These calculated values have been blurred a little, so none is exact.

In approximate HSE06, the trap level E$_{t}$ − E$_{v}$ (0/2-) associated with the La-Ga pair (La$_{Zr}$–Ga$_{Zr}$) in m-zirconia (remark: the host may rearrange around Ga_Zr–La_Zr(0)) is about 1.64 eV.
Modelling Sb vacancy in zinc-blende GaSb (F-43m) (remark: v_Sb can rearrange into a lower defect; at or just beyond a band edge in HSE06) with approximate r2SCAN, one finds that the trap level E$_{t}$ − E$_{v}$ (3+/1+) is -0.46 eV.
Note on the Si-Sc pair (Si$_{Hf}$–Sc$_{Hf}$) in ferroelectric orthorhombic hafnium oxide: trap level E$_{t}$ − E$_{v}$ (2-/3-) with approximate PBE0 is about 5.60 eV.
Approximate HSE06 predicts the trap level E$_{t}$ − E$_{v}$ (0/2-) for the H-Mg pair (H$_{i}$–Mg$_{Al}$) in rhombohedral lanthanum aluminate to be about 3.77 eV.
